Learned estimates of DFT results for known or invented materials

Formula & Space group & Functional & Result \\
\hline
iridium(IV) selenide & Pmmn, No. 59 & ML-r2SCAN & lowest Drude plasma frequency 1.46 eV \\
RbLiS & P4/nmm, No. 129 & ML-r2SCAN and r2SCAN+rVV10 & lattice contribution to the static dielectric constant 4.33 \\
W2AlN & R3m, No. 160 & ML-r2SCAN & lowest Drude plasma frequency 2.68 eV \\
InZn9Ga2 & P4/mmm, No. 123 & ML-r2SCAN & density of states at the Fermi level with spin-orbit coupling 0.301 per eV per atom \\
Pr3Nd2ZrGe3 & P-1 & ML-r2SCAN & vibrational Helmholtz energy A_vib at 50 K 19.5 meV atom⁻¹ \\
C5H4N2O7U & P21/c & ML-r2SCAN and r2SCAN+rVV10 & optical index n 1.77 \\
ordered Sr0.5Ba0.5Mg0.5Zn0.5 & R3m, No. 160 & ML-r2SCAN & imaginary dielectric function ε_2 (interband only) at 0.5 eV 70 \\
La2ZnSiNiIr & P4/mmm, No. 123 & ML-r2SCAN & solar absorptance of an opaque sample 44.3 % \\